Surrogate-model predictions

Crystal  Space group  Case  Theory  Remark  Result
diamond cubic silicon  -  defect pair of interstitial vanadium and interstitial vanadium  ML-estimated HSE06  -  association energy (vanadium(i)⁰ + vanadium(i)⁰ ⇌ (vanadium(i)–vanadium(i))⁰, positive = bound) 1.5 eV
4H-SiC  -  In_C-V_Si complex  estimated HSE06  shallow levels aren't counted  position of the +2/+1 level above the VBM 0.15 eV
monoclinic HfO2  P21/c  complex of a Re_Hf substitution and a Be atom at an interstitial site  ML-HSE06  shallow levels aren't counted  thermodynamic charge transition level (+2/+1) from the valence band 4.05 eV
baddeleyite (ZrO2)  -  Ge atom occupying a Zr site beside B replacing a Zr atom  ML-estimated HSE06  shallow levels aren't counted  ε(+1/0) − E_V 0.89 eV
wurtzite GaN  -  nearest-neighbour pair of the Zr_Ga substitutional defect and Fe substituting for Ga  ML-predicted HSE06  shallow levels aren't counted  transition level above valence band (+1/0) 2.13 eV
corundum (Al2O3)  -  Sc on Al's site next to Sr on Al's site  surrogate HSE06  -  binding energy associated with Sc_Al(0) + Sr_Al(0) → Sc_Al–Sr_Al(0) 0.34 eV
Hf0.5Zr0.5O2 in hafnia's polar orthorhombic form, with Hf and Zr in alternate (001) planes  -  first-neighbour pair formed by Sc on the Hf sublattice and Y on the Zr sublattice  ML-HSE06  -  binding energy (positive if they attract) (between neutral defects) 0.87 eV
α-quartz SiO2  P3221  K_i-O_i complex  ML-predicted HSE06  -  defect-pair binding energy for K_i(+1) + O_i(-2) → K_i–O_i(-1) 3.01 eV